## CdKPrS₄Zn (P3m1), neutral sulfur vacancy, in the sulfur-rich limit
ML-r2SCAN results
energy of formation: 2.88 eV

## As₂BaCdO₇ (P-1), neutral arsenic vacancy, in the arsenic-rich limit
ML-r2SCAN results
energy of formation: 8.25 eV

## Ge₃PtZr₃ (Pnma), neutral platinum vacancy, in the platinum-rich limit
ML-r2SCAN results
energy of formation: 2.41 eV

## CInTiV (P-6m2), neutral vanadium vacancy, in the vanadium-rich limit
ML-r2SCAN results
energy of formation: 3.23 eV

## BiLu₃Sb₂ (P-3m1), neutral antimony vacancy, in the antimony-rich limit
ML-r2SCAN results
energy of formation: 3.95 eV

## BaCa₆Ir (P4/mmm), neutral barium vacancy, in the barium-rich limit
ML-r2SCAN results
energy of formation: 1.07 eV

## FeIr₃ (Pnma), neutral iron vacancy, in the iron-rich limit
ML-r2SCAN results
energy of formation: 2.19 eV

## SiWZr (P4/mmm), neutral silicon vacancy, in the silicon-rich limit
ML-r2SCAN results
energy of formation: 3.47 eV

## CrO₄Sn (I4/mcm), neutral oxygen vacancy, in the oxygen-rich limit
ML-r2SCAN+U results
energy of formation: 3.17 eV

## GaIr₂Y (Pnma), neutral yttrium vacancy, in the yttrium-rich limit
ML-r2SCAN results
energy of formation: 4.32 eV

## Al₆SSe₂Si₃ (Cc), neutral selenium vacancy, in the selenium-rich limit
ML-r2SCAN+rVV10 results
energy of formation: 3.87 eV

## Co₃MnO₁₄Tl₄ (Pmma), neutral oxygen vacancy, in the oxygen-rich limit
ML-r2SCAN results
energy of formation: 0.27 eV

## Al₅C₃Mn₂ (R-3m), neutral manganese vacancy, in the manganese-rich limit
ML-r2SCAN results
energy of formation: 1.99 eV

## ordered Li₄Mg₁.₅Zn₁.₅S₅ (Pmm2), neutral sulfur vacancy, in the sulfur-rich limit
ML-r2SCAN results
energy of formation: 4.14 eV

## La₆O₁₂Se (R-3), neutral selenium vacancy, in the selenium-rich limit
ML-r2SCAN results
energy of formation: 8.31 eV

## PdS (P-6m2), neutral sulfur vacancy, in the sulfur-rich limit
ML-r2SCAN+rVV10 results
energy of formation: 1.89 eV